{"compound": "TaPd3", "space_group": "Pm-3m", "system": "neutral Pd vacancy, Pd-rich", "method": "ML-DFT (r2SCAN)", "variation of the total magnetic moment [μ_B]": 0.00}
{"compound": "Dy2YCu4Ge5Rh4", "space_group": "Amm2", "method": "ML-DFT (r2SCAN)", "elastic stiffness C33 [GPa]": 225}